Surrogate-model predictions

Crystal & Space group & System & Method & Remark & Result \\
\hline
o-HfO₂ & Pca2₁, no. 29 & Mn in an interstitial position neighboring Nb incorporated on the Hf sublattice & estimated HSE06 & - & pair binding energy (Fermi level at the host's own trapped hole's level, > 0 is attractive) -0.38 eV \\
C & Fd-3m & N on C's site next to Y on C's site & estimated HSE06 & - & pair binding energy ((N_{C}-Y_{C}) (q = -1) from N_{C} (q = 0) + Y_{C} (q = -1), > 0 is attractive) 2.73 eV \\
zinc blende GaP & F4̄3m, no. 216 & N in an interstitial position neighboring In incorporated on the Ga sublattice & ML-HSE06 & shallow levels aren't counted & charge-state transition level (+/0) referenced to the VBM 0.44 eV \\
zinc blende ZnS & F4̄3m, no. 216 & Na in an interstitial position neighboring Cl incorporated on the S sublattice & estimated HSE06 & - & pair binding energy ((Cl_{S}-Naᵢ) (q = +2) from Cl_{S} (q = +1) + Naᵢ (q = +1), > 0 is attractive) -0.42 eV \\
monoclinic ZrO₂ & P2₁/c, no. 14 & Y incorporated on the Zr sublattice neighboring In incorporated on the Zr sublattice & estimated HSE06 & - & pair binding energy ((In_{Zr}-Y_{Zr}) (q = -2) from In_{Zr} (q = -1) + Y_{Zr} (q = -1), > 0 is attractive) -0.12 eV \\
diamond cubic Si & Fd-3m & Ba on Si's site next to interstitial O & estimated HSE06 & - & pair binding energy ((Ba_{Si}-Oᵢ) (q = +2) from Ba_{Si} (q = +2) + Oᵢ (q = 0), > 0 is attractive) 1.09 eV \\
3C-SiC & F4̄3m, no. 216 & Zn incorporated on the Si sublattice neighboring As incorporated on the C sublattice & ML-estimated HSE06 & shallow levels aren't counted & charge-state transition level (+/0) referenced to the VBM 0.23 eV \\
HfSiO4 & I41/amd & K on Si's site next to interstitial H & surrogate HSE06 & - & pair binding energy ((K_{Si}-Hᵢ) (q = 0) from K_{Si} (q = -1) + Hᵢ (q = +1), > 0 is attractive) 1.8 eV \\
wurtzite AlN & - & O in an interstitial position neighboring Ca incorporated on the Al sublattice & estimated HSE06 & - & pair binding energy (Fermi energy at the valence band edge, > 0 is attractive) 0.77 eV \\
wurtzite GaN & P6₃mc, no. 186 & Mg incorporated on the Ga sublattice neighboring Ba incorporated on the Ga sublattice & surrogate HSE06 & shallow levels aren't counted & charge-state transition level (-/2-) referenced to the VBM 1.69 eV \\
cubic Y₂O₃ & Ia3̄, no. 206 & Be in an interstitial position neighboring Te incorporated on the O sublattice & ML-HSE06 & shallow levels aren't counted & charge-state transition level (4+/2+) referenced to the VBM 1.09 eV \\
α-Ge & - & F in an interstitial position neighboring substitutional Ta & estimated HSE06 & - & pair binding energy ((Ta_{Ge}-Fᵢ) (q = 0) from Ta_{Ge} (q = +1) + Fᵢ (q = -1), > 0 is attractive) 0.7 eV \\
zinc blende InP & F4̄3m, no. 216 & W incorporated on the In sublattice neighboring Se incorporated on the P sublattice & estimated HSE06 & - & pair binding energy (neutral defects, > 0 is attractive) 0.43 eV \\
corundum (Al₂O₃) & - & Nb incorporated on the Al sublattice neighboring F incorporated on the O sublattice & ML-predicted HSE06 & - & pair binding energy ((F_{O}-Nb_{Al}) (q = -2) from F_{O} (q = -1) + Nb_{Al} (q = -1), > 0 is attractive) 2.02 eV \\
β-Ga₂O₃ & - & Sr incorporated on the Ga sublattice neighboring B incorporated on the Ga sublattice & estimated HSE06 & - & pair binding energy ((B_{Ga}-Sr_{Ga}) (q = +1) from B_{Ga} (q = +1) + Sr_{Ga} (q = 0), > 0 is attractive) 1.17 eV \\
romarchite (SnO) & - & Sn-site vacancy neighboring Nb incorporated on the Sn sublattice & ML-HSE06 & - & pair binding energy ((Nb_{Sn}-V_{Sn}) (q = -1) from Nb_{Sn} (q = +1) + V_{Sn} (q = -2), > 0 is attractive) 0.72 eV \\